{"formula": "lanthanum metal (La)", "sg": "P6_3/mmc", "case": "dilute Sn solute", "xc": "ML-DFT-r2SCAN", "solution energy relative to the elemental solute [eV]": -1.78}
{"formula": "hafnium metal (Hf)", "sg": "Im-3m", "case": "dilute Pt solute", "xc": "ML-DFT-r2SCAN", "solution energy relative to the elemental solute [eV]": -1.52}